Machine-learning estimates, not calculations

film of hexagonal NbAu2(10-10) on rhombohedral CsICl2(10-11)
functional: ML-predicted r2SCAN+rVV10
remark: this method failed a lab check: work of separation
work of separation W_sep: 2.63 J m-2

film of cubic ScS(100) on tetragonal Mn2Au(001)
functional: ML-predicted r2SCAN+rVV10
work of separation W_sep: 1.65 J m-2

film of cubic CuCl(100) on orthorhombic SrH2(100)
functional: ML-predicted r2SCAN+rVV10
work of separation W_sep: 1.09 J m-2

film of tetragonal WSi2(001) on rhombohedral BaGeF6(01-12)
functional: ML-predicted r2SCAN+rVV10
remark: this method failed a lab check: work of separation
work of separation W_sep: 0.75 J m-2

film of rock-salt LiF(100) on cubic CdS(100)
functional: ML-predicted r2SCAN+rVV10
work of separation W_sep: 0.38 J m-2

film of rock-salt LaBi(100) on orthorhombic CsCuO(010)
functional: ML-predicted r2SCAN+rVV10
remark: this method failed a lab check: work of separation
work of separation W_sep: 0.54 J m-2

Fm-3m Al(100) on I-42m Ag2ZnSnS4(001)
functional: ML-predicted r2SCAN+rVV10
remark: this method failed a lab check: work of separation
work of separation W_sep: 1.01 J m-2

Li(110) deposited on SnO(001)
functional: ML-predicted r2SCAN+rVV10
remark: this method failed a lab check: a work of adhesion's change between two substrates
work of separation W_sep: 0.66 J m-2

film of hexagonal Sr3GaN3(0001) on scheelite CaWO4(112)
functional: ML-predicted r2SCAN+rVV10
work of separation W_sep: 0.85 J m-2

film of hexagonal HfB2(0001) on rhombohedral MgPSe3(0001)
functional: ML-predicted r2SCAN+rVV10
remark: this method failed a lab check: work of separation
work of separation W_sep: 3.35 J m-2

P-3m1 Zr5Te6(10-10) on Fm-3m Li2S(111)
functional: ML-predicted r2SCAN+rVV10
remark: this method failed a lab check: work of separation
work of separation W_sep: 0.26 J m-2

P-3m1 PtTe2(0001) on Pnma YCuS2(001)
functional: ML-predicted r2SCAN+rVV10
remark: this method failed a lab check: work of separation
work of separation W_sep: 0.43 J m-2

film of tetragonal TiSb2(112) on cubic SrMnO3(111)
functional: ML-predicted r2SCAN+rVV10
remark: this method failed a lab check: work of separation
work of separation W_sep: 2.45 J m-2

P63/mmc Co(0001) on P6/mmm BaAg5(10-10)
functional: ML-predicted r2SCAN+rVV10
work of separation W_sep: 2.09 J m-2

film of hexagonal Pd2Ge(10-10) on orthorhombic Cu2GeTe3(121)
functional: ML-predicted r2SCAN+rVV10
work of separation W_sep: 1.57 J m-2

film of orthorhombic ZnSiN2(010) on tetragonal CaMoO4(001)
functional: ML-predicted r2SCAN+rVV10
work of separation W_sep: 2.01 J m-2

film of tetragonal VNi3(001) on pyrochlore Bi2Ru2O7(100)
functional: ML-predicted r2SCAN+rVV10
work of separation W_sep: 3.16 J m-2

film of fcc Al(111) on cubic ZrIr3(100)
functional: ML-predicted r2SCAN+rVV10
work of separation W_sep: 6 J m-2

P4/mbm Mo3B2(100) on P6/mmm Li3N(10-10)
functional: ML-predicted r2SCAN+rVV10
remark: this method failed a lab check: work of separation
work of separation W_sep: 2.82 J m-2

film of hcp Os(0001) on A-type Nd2O3(0001)
functional: ML-predicted r2SCAN+rVV10
remark: this method failed a lab check: work of separation
work of separation W_sep: 1.61 J m-2

film of orthorhombic SrBi2Ta2O9(100) on hexagonal MoS2(0001)
functional: ML-predicted r2SCAN+rVV10
work of separation W_sep: 0.3 J m-2

film of rhombohedral MoB2(10-14) on hexagonal NbB2(0001)
functional: ML-predicted r2SCAN+rVV10
work of separation W_sep: 5.03 J m-2

film of cubic Ir(111) on hexagonal Zr(0001)
functional: ML-predicted r2SCAN+rVV10
work of separation W_sep: 5.89 J m-2

film of fcc Au(100) on hexagonal PtSb(10-11)
functional: ML-predicted r2SCAN+rVV10
work of separation W_sep: 2.08 J m-2